## Ga1 Sb2 Sc1 (P-4m2, tetragonal), neutral Ga monovacancy (VGa), gallium chemical potential at its upper limit
ML-r²SCAN+rVV10 results
formation energy before relaxation: 1.91 eV

## Ag1 Al12 O18 (P2/m, monoclinic), neutral O monovacancy (VO), oxygen chemical potential at its upper limit
ML-DFT-r2SCAN results
formation energy before relaxation: 5.7 eV